According to ML-r²SCAN, rhombohedral Rb3K3PtO8 [R-3m, No. 166] has an estimated least direct gap of 0.96 eV.